Machine-learning estimates for real and hypothetical materials:

Compound  Symmetry  Functional  Remark  Result
ZrTe2/monolayer SnS2  -  ML-r2SCAN+rVV10  -  unrelaxed work of separation 0.2 J/m²
NaCrP2S7  Cm  ML-r2SCAN and r2SCAN+rVV10  -  static dielectric constant 9
CrVNbO6  P42nm  ML-r2SCAN+U and HSE06  -  static dielectric constant 67
SiGe with a Hf0.8Al0.2O1.9 overlayer  -  ML-r2SCAN with hybrid band edges  a learned potential made the glass; this method failed a lab check  electron barrier 2.1 eV
YNi in contact with AlGaN2 (10-10)  -  ML-r2SCAN with HSE06 band edges  this method failed a lab check  electron barrier 1.8 eV
amorphous As44Si9Se47  -  ML-HSE06  a learned potential made the glass  estimated gap without tail states 2.2 eV
P4/nmm AgLaOS(001) on Fd-3m Si(110), fit 2  -  ML-r2SCAN+rVV10 with HSE06 band edges  -  valence offset (film less substrate) -0.4 eV
MoRh on amorphous Al2O3  -  ML-r2SCAN  a learned potential made the glass; this method failed a lab check  effective work function 4.4 eV
Zn2HgPSe4  I-42m  ML-r2SCANh  -  electronic permittivity 7.6
stack of two TaSe3 monolayers  -  ML-r2SCAN+rVV10  this method failed a lab check  work of separation 0.38 J/m²
La3V2O  Pnma  ML-HSE06  -  estimated band gap 0.0 eV
amorphous Co84B10Fe6  -  ML-r2SCAN  a learned potential made the glass  density 8.6 g/cm³
amorphous Ga15As22S63  -  ML-r2SCAN+D3  a learned potential made the glass  formation energy -0.3 eV/atom
P4/mmm TiAl(101) on Pnna BiTaO4(010)  -  ML-r2SCAN+rVV10 with HSE06 band edges  this method failed a lab check  electron barrier 1.1 eV
junction between β-In0.5Al1.5O3 and β-In2O3 on β-AlGaO3(−201)  -  an ML model of a dielectric-dependent hybrid + spin-orbit coupling  this method failed a lab check  hole barrier from the first layer into the second -0.7 eV
ScSn2 in contact with AlGaN2 (000-1)  -  ML-r2SCAN  -  interface energy 0.4 J/m²